Learned estimates of DFT results:

Compound	Space group	Functional	max. shear d coefficient [pC/N]
trigonal AgLaMgP$_2$	P3m1, No. 156	ML-DFT (r2SCAN)	15
tetragonal BiO$_8$P$_2$Y	I-4m2, No. 119	ML-DFT (r2SCAN)	9
triclinic MgO$_6$TaV$_2$	P1, No. 1	ML-r2SCAN+U and PBEsol+U	13
monoclinic ordered Cd$_{0.4}$Zn$_{0.6}$O	P2$_1$, No. 4	ML-r2SCAN+U and HSE06	26
trigonal BaSe$_6$TeV	P312, No. 149	ML-r2SCAN and HSE06	25
rhombohedral O$_{24}$P$_6$SbTa$_3$	R3, No. 146	ML-r2SCAN+U and HSE06	15
Cs3RbLi4Tl4As4O12	R3m	ML-r2SCAN+rVV10 and r2SCAN	9
orthorhombic BaCaHgSb$_2$	Cmc2$_1$, No. 36	ML-r2SCAN+rVV10 and r2SCAN	15
orthorhombic HgSe$_4$SiW$_2$	Pmn2$_1$, No. 31	ML-DFT (r2SCAN)	8
BaGa2SnGe2S9	P1	ML-DFT (r2SCAN)	39
trigonal CoInO$_6$W	P312, No. 149	ML-r2SCAN+U	7
monoclinic AgMgO$_6$WY	P2$_1$, No. 4	ML-DFT (r2SCAN)	9